Machine-learning estimates, not calculations

## LaOCl(001) (matlockite type) with a Cr(110) overlayer
surrogate r²SCAN+rVV10 results
remark: this method failed a lab check: a work of adhesion's change between two substrates
interfacial work of separation: 0.74 J/m2

## Pm$\bar{3}$m SmRh(100) deposited on Fd$\bar{3}$m YPt$_2$(100)
surrogate r²SCAN+rVV10 results
interfacial work of separation: 3.83 J/m2

## P6$_3$/mmc C(0001) deposited on R$\bar{3}$m Sr$_2$NBr(10$\bar{1}$4)
surrogate r²SCAN+rVV10 results
remark: this method failed a lab check: work of separation
interfacial work of separation: 0.25 J/m2

## C2/m Al2O3(100) on R-3m RbPrSe2(0001)
surrogate r²SCAN+rVV10 results
interfacial work of separation: 0.23 J/m2

## Pm$\bar{3}$m RuAl(111) deposited on P6$_3$/mcm Hf$_5$Al$_3$N(0001)
surrogate r²SCAN+rVV10 results
interfacial work of separation: 5.36 J/m2

## Pm$\bar{3}$m TbMg(100) deposited on Fd$\bar{3}$m LaPt$_2$(100)
surrogate r²SCAN+rVV10 results
interfacial work of separation: 3.12 J/m2

## Fm$\bar{3}$m Ag(110) deposited on P$\bar{3}$m1 SrZn$_2$As$_2$(10$\bar{1}$1)
surrogate r²SCAN+rVV10 results
remark: this method failed a lab check: work of separation
interfacial work of separation: 1.17 J/m2

## P4/nmm BiOF(001) deposited on P4/nmm CaHCl(001)
surrogate r²SCAN+rVV10 results
interfacial work of separation: 0.55 J/m2

## Pm$\bar{3}$m ScAl$_3$(111) deposited on P2$_1$/c MoO$_2$(010)
surrogate r²SCAN+rVV10 results
interfacial work of separation: 2.75 J/m2

## I4/mcm Pt$_3$Ge(112) deposited on R3c ZnSnO$_3$(11$\bar{2}$0)
surrogate r²SCAN+rVV10 results
remark: this method failed a lab check: work of separation
interfacial work of separation: 1.89 J/m2

## Fm$\bar{3}$m Ag(100) deposited on P2$_1$3 CoSi(110)
surrogate r²SCAN+rVV10 results
interfacial work of separation: 2.21 J/m2

## P6$_3$/mmc Co(10$\bar{1}$1) deposited on Ibam V$_6$Si$_5$(110)
surrogate r²SCAN+rVV10 results
interfacial work of separation: 4.68 J/m2

## P63/mmc Ti2InN(10-10) on Fm-3m LaSb(100)
surrogate r²SCAN+rVV10 results
interfacial work of separation: 1.08 J/m2

## Im$\bar{3}$m Nb(110) deposited on Pm$\bar{3}$m Cu$_3$Au(110)
surrogate r²SCAN+rVV10 results
interfacial work of separation: 3.79 J/m2

## Fd$\bar{3}$m LaPt$_2$(111) deposited on P4mm BaTiO$_3$(100)
surrogate r²SCAN+rVV10 results
remark: this method failed a lab check: work of separation
interfacial work of separation: 2.68 J/m2

## P6$_3$/mcm Zr$_5$Al$_3$C(0001) deposited on Fm$\bar{3}$m Pt(111)
surrogate r²SCAN+rVV10 results
interfacial work of separation: 5.1 J/m2